Estimated by a model fitted to DFT

{"compound": "beta-Ga₂O₃", "space_group": "No. 12", "system": "Zr_Ga-P_O pair", "method": "ML-HSE06", "binding energy (positive if they attract) (P_O(+1) + Zr_Ga(+1) → P_O–Zr_Ga(+2)) [eV]": -0.63}
{"compound": "3C-SiC", "space_group": "No. 216", "system": "Naᵢ-v_C pair", "method": "ML-HSE06", "binding energy (positive if they attract) (v_C(+2) + Na_i(+1) → v_C–Na_i(+3)) [eV]": -0.4}
{"compound": "α-quartz SiO₂", "system": "Na_Si-B_Si pair", "method": "ML-HSE06", "binding energy (positive if they attract) (between neutral defects) [eV]": 2.49}
{"compound": "monoclinic ZrO₂", "system": "Hᵢ-W_Zr pair", "method": "ML-predicted HSE06", "binding energy (positive if they attract) (between neutral defects) [eV]": 1.61}
{"compound": "monoclinic HfO2", "space_group": "P21/c", "system": "B on Hf's site next to Na on Hf's site", "method": "ML-predicted HSE06", "binding energy (positive if they attract) (B_Hf(0) + Na_Hf(+1) → B_Hf–Na_Hf(+1)) [eV]": 1.62}
{"compound": "GaN", "system": "Zr_Ga-Ti_Ga pair", "method": "ML-estimated HSE06", "binding energy (positive if they attract) (between neutral defects) [eV]": 0.18}
{"compound": "alpha-Al₂O₃", "system": "Liᵢ-F_O pair", "method": "estimated HSE06", "binding energy (positive if they attract) (F_O(-1) + Li_i(+1) → F_O–Li_i(0)) [eV]": 1.44}
{"compound": "Si", "system": "vanadium at an interstitial site adjacent to a gallium substitutional", "method": "estimated HSE06", "binding energy (positive if they attract) (Ga_Si(-1) + vanadium_i(+1) → Ga_Si–vanadium_i(0)) [eV]": 0.66}
{"compound": "cubic diamond (C)", "system": "Clᵢ-As_C pair", "method": "ML-HSE06", "binding energy (positive if they attract) (As_C(+1) + Cl_i(0) → As_C–Cl_i(+1)) [eV]": 0.06}